These calculated values have been blurred a little, so none is exact.

For the GaSb–Al0.3125Ga0.6875Sb heterointerface on InAs(001), the approximate HSE06 + SOC VBM of GaSb relative to Al0.3125Ga0.6875Sb is 0.1 eV.
In the case of carbon substituting for gallium neighboring manganese substituting for gallium in wurtzite gallium nitride, the complex binding energy for neutral defects (positive means attraction) from approximate hybrid DFT (HSE06) is about 2.23 eV.
With exchange and correlation described by approximate hybrid DFT (HSE06), the charge-state transition level (-1/+1) referenced to the VBM for Li on Zn's site next to N on Se's site in zinc-blende ZnSe (F-43m) (remark: the host may rearrange around Li_Zn–N_Se(+1)) is -0.2 eV.
The approximate hybrid DFT (HSE06) value of the charge-state transition level (-3/-1) referenced to the VBM for C on Al's site next to Y on Al's site in α-Al2O3 (R-3c) (remark: C_Al–Y_Al(-3) can rearrange into a lower defect; C_Al–Y_Al(-3) is lower with its parts further apart; C_Al–Y_Al(-3) has rearranged away from the named sites) is 6.19 eV.
The short answer is that the approximate HSE06 + SOC CBM of In0.3125Ga0.6875As0.9375Sb0.0625 relative to In0.5Al0.3125Ga0.1875As for the In0.5Al0.3125Ga0.1875As–In0.3125Ga0.6875As0.9375Sb0.0625 heterointerface on InP(110) is -0.17 eV.
For a system consisting of sodium substituting for zinc neighboring sodium substituting for zinc in zincite (zinc oxide) (remark: a level of Na_Zn may be missing), the approximate hybrid DFT (HSE06) complex binding energy for neutral defects (positive means attraction) is 0.77 eV.
According to approximate dielectric-dependent hybrid + SOC, the CBM of La0.5Bi0.5ScO3 relative to KTa0.75Nb0.25O3 for KTa0.75Nb0.25O3/La0.5Bi0.5ScO3 on La0.5Bi0.5ScO3(001) (remark: this method failed a lab check: barrier for electrons) equals about 0.92 eV.
The approximate hybrid DFT (HSE06) number for the complex binding energy for neutral defects (positive means attraction) of gallium substituting for tin neighboring indium substituting for tin in tetragonal rutile tin dioxide (remark: the host may rearrange around Ga_Sn–In_Sn(0)) is 0.81 eV.
